Surrogate-model predictions

Q: What does ML-r2SCAN+rVV10 give for the cubic Fe(110)/B2 TiRe(111) interface?
A: The work of separation (WoS) is 4.41 J m-2.

Task: estimate the ML-r2SCAN+rVV10 result for I4/mcm Mo2B(001) on Pnma BaCO3(101) (remark: this method failed a lab check: work of separation).
Answer: work of separation (WoS) 0.79 J m-2

Task: estimate the ML-r2SCAN+rVV10 result for R-3c LaCuO3(01-12) on P63/mmc Pt2Si3(10-10).
Answer: work of separation (WoS) 4.36 J m-2

Task: estimate the ML-r2SCAN+rVV10 result for Fm-3m SrO(100) on C2/m Zn2V2O7(110).
Answer: work of separation (WoS) 0.59 J m-2

Q: What does ML-r2SCAN+rVV10 give for the orthorhombic TiGe2(111)/cubic FeRh(110) interface?
A: The work of separation (WoS) is 2.8 J m-2.

Q: What does ML-r2SCAN+rVV10 give for the cubic ScAuSn(110)/tetragonal AgInSe2(101) interface?
A: The work of separation (WoS) is 1.33 J m-2.

Q: What does ML-r2SCAN+rVV10 give for the orthorhombic RuAs2(101)/tetragonal GeO2(100) interface?
A: The work of separation (WoS) is 0.79 J m-2.

Task: estimate the ML-r2SCAN+rVV10 result for Cmcm LaRh(111) on Fm-3m Au(111).
Answer: work of separation (WoS) 2.38 J m-2

Task: estimate the ML-r2SCAN+rVV10 result for the fcc Ni(100)/tetragonal CaHCl(001) interface (remark: this method failed a lab check: work of separation).
Answer: work of separation (WoS) 0.49 J m-2

Q: What does ML-r2SCAN+rVV10 give for Ta(110)/ZnGa2O4(001) (spinel structure) (remark: this method failed a lab check: a work of adhesion's change between two substrates)?
A: The interfacial cleavage energy is 2.06 J m-2.

Task: estimate the ML-r2SCAN+rVV10 result for the hexagonal Zr(0001)/hcp Os(10-11) interface.
Answer: work of separation (WoS) 5.8 J m-2

Task: estimate the ML-r2SCAN+rVV10 result for the cubic LaB6(111)/spinel Mg2GeO4(111) interface (remark: this method failed a lab check: work of separation).
Answer: work of separation (WoS) 1.94 J m-2

Q: What does ML-r2SCAN+rVV10 give for the cubic HoTl(100)/orthorhombic Ir2Si(001) interface?
A: The work of separation (WoS) is 4.2 J m-2.

Q: What does ML-r2SCAN+rVV10 give for the cubic CoSi(110)/cubic HfPdSn(100) interface (remark: this method failed a lab check: work of separation)?
A: The work of separation (WoS) is 2.64 J m-2.

Q: What does ML-r2SCAN+rVV10 give for the rhombohedral B(01-12)/cubic CaO(100) interface?
A: The work of separation (WoS) is 1.81 J m-2.

Q: What does ML-r2SCAN+rVV10 give for Sr(111)/B-terminated TaB2(0001) (aluminium diboride structure) (remark: this method has passed no lab check, and failed one on pairs that react)?
A: The interfacial cleavage energy is 2.64 J m-2.